Estimates, from a fitted model

ML-estimated compression modulus [gigapascals]:
Re0.9Ru0.1O2: 272
CsSrAsSe4: 18.1
TbPrO3: 148
C12I10O (P-1): 11.7
Mn3W0.6Mo0.4O6: 125
Zn9B2As6Sn3O30: 88
Na6V2NiW3O15: 88
Ca3Co2S6 (R-3c): 62
NaRuS2: 71
Nd7GaP2O17: 132
CsZr2IrH3O8: 65
Te4Rh2O (Fd-3m): 89
Sc2SrAl2O7: 163
H6C2TeO2: 11.8
RhB: 264
Bi0.74Sb1.26Te1.75Se1.19: 43.7
MgAsAgO4: 86
Nb2RbC: 78
Na3Au0.6Yb0.4O2 (P42/mnm): 51
Ta0.92Nb0.08: 199
K2GaReS6: 21.1
Sn8Se3: 43.2
Er4MnSi12: 109
CsFeSe2: 20.2
Na2RuSe3: 37.2
Cd0.75Ca0.25TeMoO6: 56
CoBiO2I: 42.0
EuIn2Ni6Sb2P2: 116
Mg2Co3O: 141
Ta3Si2: 225
SmFe3F12: 46.5
SmCO3F: 108